However they are worded, all statements below give machine-learned estimates of the named method's results, not calculations or measurements. Some random noise has been added.

The solute segregation energy (energy with the dopant at its preferred interface site less that with it in the semiconductor) obtained with ML-r2SCAN for substitutional Ge at the interface that Si(111) forms with Li (remark: an idealized interface) is 0.08 eV.
Modelling an interface between Cu2As (relaxed from COD 1527863) and Si(001) containing the N interstitial (remark: an idealized interface) with ML-r2SCAN, one finds that the segregation energy (minimum dopant energy over interface sites minus its energy within the semiconductor) is -0.4 eV.
We consider substitutional Bi at the Pd/Si(110) interface (remark: an idealized interface), for which the ML-r2SCAN segregation energy (energy change on moving the dopant from inside the semiconductor to its most stable interface site) is -1.7 eV.
For a system consisting of an extra S atom between lattice sites at the junction of ScGe and SiGe(001) (remark: an idealized interface), the ML-r2SCAN solute segregation energy (energy with the dopant at its preferred interface site less that with it in the semiconductor) is -1.73 eV.
Using ML-r2SCAN, we find that the segregation energy (dopant energy at the best interface site minus that inside the semiconductor) for a single Zr interstitial at the interface that Si(001) forms with PtGe2 (remark: an idealized interface) is -2.4 eV.
Next is Sb on a host lattice site at the buried interface of Pt3Si (cementite type)-covered SiGe(110) (remark: an idealized interface), where ML-r2SCAN puts the interface segregation energy (lowest-energy interface site minus semiconductor bulk site) at about -0.8 eV.
The short answer is that the ML-r2SCAN segregation energy (best interface site versus semiconductor bulk, negative values favour pile-up) for the TiGa3/Si(001) interface with a single Bi atom replacing Si (remark: an idealized interface) is -1.0 eV.
In the ML-r2SCAN description of the Hf_i defect at the interface of YB2 (relaxed from COD 1510853) on Si(001) (remark: an idealized interface), the solute segregation energy (energy with the dopant at its preferred interface site less that with it in the semiconductor) is about -2.4 eV.
The interface segregation energy obtained with ML-r2SCAN for Se at a site normally held by Si in the interfacial region of CoSi (FeSi type)/Si(110) (remark: an idealized interface) is about -1.7 eV.
For the solute segregation energy (energy with the dopant at its preferred interface site less that with it in the semiconductor) of the Nb3Ir/Si(111) heterointerface hosting Be on a host lattice site (remark: an idealized interface), ML-r2SCAN yields -2.2 eV.
Method: ML-r2SCAN; property: bulk-to-interface segregation energy; structure: a single Nb interstitial located at the SiGe(001)/TiSi boundary (remark: an idealized interface); value: -2.6 eV.
Within ML-r2SCAN, the dopant segregation energy (positive if the dopant prefers the semiconductor interior to every interface site) for substitutional Bi at an interface site in the amorphous Ga2O3/Ge(001) stack (remark: an idealized interface; a learned potential made the glass) comes to -0.68 eV.
In this work, the segregation energy (dopant energy at the best interface site minus that inside the semiconductor) for the PdSn4/Si(110) heterointerface hosting Sb on a host lattice site (remark: an idealized interface) at the ML-r2SCAN level is about -1.16 eV.
ML-r2SCAN puts the segregation energy (negative when the best interface site is more stable than a site inside the semiconductor) for a substitutional B atom at the interface of Yb3Si5 on SiGe(001) (remark: an idealized interface) at -1.04 eV.
We report the ML-r2SCAN energy of segregation (dopant at the optimal interface site minus dopant in the semiconductor) for a substitutional C atom at the boundary between Si(001) and a film of amorphous Al0.6Nd0.4O1.5 (remark: an idealized interface; a learned potential made the glass) as -0.9 eV.
Based on ML-r2SCAN, the best-site segregation energy for the O interstitial at the junction of IrGe and Ge(110) (remark: an idealized interface) is estimated at -0.9 eV.
